Surrogate-model predictions

[estimated r2SCAN+rVV10] Os(0001) on LaPO4(001) (monazite structure) (remark: this method failed a lab check: a work of adhesion's change between two substrates): ideal work of separation = 1 J/m²